# Values estimated by a neural network for known or invented materials (not calculations)

LaGaO3/SrSnO3 heterojunction, coherently strained to (001)-oriented LaAlO3 / an ML model of a dielectric-dependent hybrid + SOC (remark: this method failed a lab check) / valence-band offset (LaGaO3 minus SrSnO3): 0.62 eV
Rh2B3 (space group P63/mmc), (30-31) surface / ML-r2SCAN / surface energy σ: 2.00 J/m^2
AlSb7 (space group #215) / ML-r2SCAN / estimated band gap E_g: 0.09 eV
LiBa3Ga2InAs2O5 (space group #119) / ML-r2SCAN / bulk modulus K: 73 GPa
a-As5P37Te15Se43 (at.%) / ML-r²SCAN+rVV10 (remark: a learned potential made the glass) / energy of formation ΔE_f: 0.05 eV per atom
Mg2AlNbO6 (space group R3) / ML-r2SCAN (remark: without LO-TO splitting) / maximum zone-center phonon frequency (no LO-TO splitting): 793 1/cm
monolayer α-In2Se3 (tetrahedral In down) on Td-MoTe2 / ML-r²SCAN+rVV10 with HSE06 band edges (remark: this method failed a lab check) / Φ_Bn: 0.81 eV
Ca5Ga2 (100) (space group #72) / ML-r2SCAN / surface energy σ: 0.65 J/m^2
RhTe2 contact to single-layer MoSSe (Se side down) / ML-r²SCAN+rVV10 / work per unit area to rigidly separate the interface: 0.32 J/m^2
CsAg2TaO4 (space group Ama2) / ML-HSE06 / estimated band gap E_g: 3.35 eV
PrFe2Si2 (211) (space group #139) / ML-r2SCAN / vacuum work function: 3.62 eV
SrxPb1−xTiO3 (x = 0.5)/KNbO3 heterojunction, coherently strained to (001)-oriented YScO3 / an ML model of a dielectric-dependent hybrid + SOC (remark: this method failed a lab check) / valence-band offset (Sr0.5Pb0.5TiO3 minus KNbO3): 0.93 eV
Ba4BiInO8 (space group #65), at 300 kelvin / ML-r2SCAN / lattice thermal conductivity κ_l in the absence of isotopic disorder: 2.33 W m-1 K-1
Cu2Ga2Se3S (space group #5), substitutional carbon impurity at the sulfur site (C_S) / ML-r²SCAN with HSE06 band edges (remark: further charges may be stable) / acceptor level (0/1−) above E_v: 0.27 eV
Ca4GeSe5 (space group I4) / ML-r2SCAN (remark: without LO-TO splitting) / maximum zone-center phonon frequency (no LO-TO splitting): 214 1/cm
In0.3125Ga0.6875As0.125Sb0.875/Hg0.0625Zn0.9375Te on InAs0.625P0.375(001) / ML-HSE06 + SOC (remark: this method failed a lab check) / valence-band offset (In0.3125Ga0.6875As0.125Sb0.875 minus Hg0.0625Zn0.9375Te): 0.72 eV
K4Ac3ScS8 (space group #166) / ML-r²SCAN+rVV10 / estimated band gap E_g: 2.76 eV
Ti3Sn7O20 (space group #65), substitutional niobium impurity at the titanium site (Nb_Ti) / ML-HSE06 (remark: further charges may be stable) / donor level (1+/0) above E_v: 2.94 eV
SrH2 (space group P4/nmm) / ML-r2SCAN / CBM effective mass: 0.54 mₑ
face-centered tetragonal indium, dilute Sn solute / ML-r2SCAN / dissolution energy from the elemental solute: 0.41 eV
Ir(001) on NaTaO3(120) (orthorhombic perovskite structure) / ML-r²SCAN+rVV10 with HSE06 band edges / Φ_Bn: 0.86 eV
YxBi1−xInO3 (x = 0.5)/AgNbO3 heterojunction, coherently strained to (001)-oriented Ba0.5Pb0.5TiO3 / an ML model of a dielectric-dependent hybrid + SOC (remark: this method failed a lab check) / conduction-band offset (AgNbO3 minus Y0.5Bi0.5InO3): -2.03 eV
Hf2SeO7 (010) (space group #31) / ML-r2SCAN / valence band maximum below the vacuum level: 8.11 eV
amorphous Mo88B12 at 3.311 g/cm³ / ML-r²SCAN+rVV10 (remark: a learned potential made the glass) / modulus of elasticity: 380 GPa
PdHf (space group #166) / ML-r²SCAN, quasi-harmonic to first order / r2SCAN-calculated average linear thermal expansivity at T = 300 K: 9.1 ppm/°C
a-ZrO2–SiO2–SrO (71 mol% ZrO2, 21 mol% SiO2, 8 mol% SrO) / ML-r²SCAN+rVV10 (remark: a learned potential made the glass) / density ρ: 4.74 g/cm3
Ba3Ca4O7 (space group R-3m) / ML-HSE06 (remark: without LO-TO splitting) / maximum zone-center phonon frequency (no LO-TO splitting): 508 1/cm
bilayer TaNi2Te3 / ML-r²SCAN+rVV10 (remark: this method failed a lab check) / energy per unit area required to separate the layers: 0.354 J/m^2
HfSiO4(110) (I41/amd) with a WN(10-12) (P-6m2) overlayer / ML-r²SCAN+rVV10 with HSE06 band edges (remark: this method failed a lab check) / Φ_Bn: 2.34 eV
I4/mcm Mo5Ge3(110) on F-43m GaN(100) / ML-r²SCAN+rVV10 with HSE06 band edges (remark: this method failed a lab check) / Φ_Bn: 0.94 eV
a-Ga2O3–WO3–SiO2–ZnO (44.9 mol% Ga2O3, 21.7 mol% WO3, 20.3 mol% SiO2, 13 mol% ZnO) / ML-r²SCAN+rVV10 (remark: a learned potential made the glass) / density ρ: 4.94 g/cm3
CdMg2V2O8 (space group R-3) / ML-r2SCAN / high-frequency dielectric constant: 3.88